Predictions of a model fitted to DFT for real and hypothetical materials (not calculations):

## MgS(100) [Fm-3m]/MgB2O4(100) [Fd-3m] heterointerface
ML-r2SCAN+rVV10 with HSE06 band edges results
valence band step from MgB2O4 to MgS: 2.6 eV

## CsKPbCl6 (space group P312)
ML-r2SCAN+rVV10 results
remark: without LO-TO splitting
ω_max(Γ): 274 cm⁻¹

## GaNi6Te2(100) surface (space group I4mm, No. 107)
ML-RPBE results
RPBE ΔE_ads(*O): 0.7 eV

## BaBeO2 (space group R-3c), interstitial Ga
an ML model of the study of a defect (r2SCAN, against HSE06's band edges) results
remark: further charges may be stable
defect formation energy (DFE) with E_F at the center of the band gap, under defect-favoring growth conditions: 2.3 eV

## AlxGa1−xP (x = 0.5625)/InAs heterojunction on GaAs(001)
ML-HSE06 + SOC results
remark: this method failed a lab check
valence band step from InAs to Al0.5625Ga0.4375P: -0.9 eV

## Al2MnNiS6 (space group P21/c, No. 14)
ML-r2SCAN+U results
remark: without LO-TO splitting
ω_max(Γ): 450 cm⁻¹

## amorphous Si12Sb6S82
an ML model of a learned potential results
mass density: 2.1 g cm⁻³

## amorphous Si39Y38Al23 oxynitride with 15% N
ML-r2SCAN meta-GGA results
remark: a learned potential made the glass
ε_s: 11